Estimates for ideal, clean interfaces

Crystal; Theory; Remark; Result
PbO(001) with a Cd(0001) overlayer; ML-predicted r2SCAN+rVV10; this method failed a lab check: a work of adhesion's change between two substrates; ideal work of separation (W_sep) 0.4 J m-2
Sr3Ti2O7(001)/ZnAl2Se4(001) interface; ML-predicted r2SCAN+rVV10; -; separation work 1.2 J m-2
ZrB12(100)/Cs2PbCl6(100) interface; ML-predicted r2SCAN+rVV10; this method failed a lab check: work of separation; separation work 0.5 J m-2
NbO(110)/Mo3B2(201) interface; ML-predicted r2SCAN+rVV10; -; separation work 3.3 J m-2
MgB2(10-11)/WC(10-10) interface; ML-predicted r2SCAN+rVV10; -; separation work 3.5 J m-2
Pm-3m LaZn(100) on I4/mcm BaTe2(101); ML-predicted r2SCAN+rVV10; this method failed a lab check: work of separation; separation work 2.4 J m-2
FeNi3(111)/Pb2ZrTiO6(110) [perovskite (100)] interface; ML-predicted r2SCAN+rVV10; this method failed a lab check: work of separation; separation work 1.4 J m-2
Ta2N(0001)/TaN(10-10) (P-62m) interface; ML-predicted r2SCAN+rVV10; -; separation work 6.2 J m-2